Surrogate-model predictions

Within estimated HSE06, a nearest-neighbor pair of a Cu interstitial and Ge in place of one In atom in c-In2O3 (remark: shallow levels aren't counted) is found to have a ε(+3/+2) referenced to the valence band edge of 1.11 eV.
The Li_Hf-Mg_Hf pair in monoclinic HfO2 (space group P21/c) was studied in ML-HSE06 (remark: shallow levels aren't counted), where its location of ε(-1/-3) above the valence band edge equals 1.72 eV.
Substitutional S on the O sublattice paired with a N atom at an interstitial site in wurtzite ZnO was studied in estimated HSE06 (remark: shallow levels aren't counted), where its position of the +1/0 level above the VBM equals 1.33 eV.
Substitutional P on the Mg sublattice next to a Li atom at an interstitial site in rock-salt MgO was studied in estimated HSE06 (remark: shallow levels aren't counted), where its transition level above valence band (0/-1) equals 5.74 eV.
Within estimated HSE06, one Si atom in place of a host Ti atom paired with Y occupying one Ti site at nearest-neighbour distance in rutile TiO2 (remark: shallow levels aren't counted) is found to have a transition level for +1/0 relative to the VBM of 0.47 eV.
Mg on Al's site next to Sn on Al's site in θ-Al2O3 was studied in surrogate HSE06 (remark: shallow levels aren't counted), where its ε(0/-2) referenced to the valence band edge equals 5.58 eV.
The Si-on-O substitution next to Ge on the Zr sublattice in monoclinic ZrO2 was studied in ML-HSE06 (remark: shallow levels aren't counted), where its thermodynamic +4/+2 level above the valence band equals 2.65 eV.
The C_As-Ti_Ga pair in zinc-blende GaAs (space group F-43m) was studied in ML-HSE06 (remark: shallow levels aren't counted), where its energy of the 0/-1 transition above the valence band top equals 0.98 eV.
An extra Na atom between lattice sites directly beside a vacant Si site in α-quartz SiO2 (space group P3221) was studied in ML-estimated HSE06 (remark: shallow levels aren't counted), where its -1/-2 level, VBM-referenced equals 4.41 eV.
Ca on the B sublattice adjacent to Be occupying one B site in zinc-blende BAs was studied in estimated HSE06 (remark: shallow levels aren't counted), where its thermodynamic 0/-1 level above the valence band equals 0.67 eV.
Within ML-estimated HSE06, a complex of Al at a C site and an extra, interstitial Na atom in 4H-SiC (remark: shallow levels aren't counted) is found to have a +2/+1 charge-state transition energy above the VBM of 0.42 eV.
Within ML-HSE06, a Ca_Ga substitution paired with a C_i interstitial in wurtzite GaN (remark: shallow levels aren't counted) is found to have a ε(0/-1) − E_V of 2.37 eV.
Substitutional Zr on the In sublattice next to a vacant O site in crystalline InGaZnO4, with Ga and Zn ordered in rows was studied in ML-HSE06 (remark: shallow levels aren't counted), where its +3/+1 ionization level above the VBM equals 2.42 eV.
A single Be atom replacing Hf next to Zn substituting for Hf in Hf0.5Zr0.5O2 in hafnia's polar orthorhombic form, with Hf and Zr in alternate (001) planes was studied in ML-predicted HSE06 (remark: shallow levels aren't counted), where its energy of the -1/-2 transition above the valence band top equals 1.44 eV.
Within estimated HSE06, Mo on C's site next to interstitial Cu in cubic diamond (C) (remark: shallow levels aren't counted) is found to have a position of the 0/-1 level above the VBM of 4.47 eV.
Sn at a site normally held by Al and P occupying one Al site on neighbouring sites in wurtzite AlN was studied in ML-HSE06 (remark: shallow levels aren't counted), where its thermodynamic charge transition level (-1/-3) from the valence band equals 5.28 eV.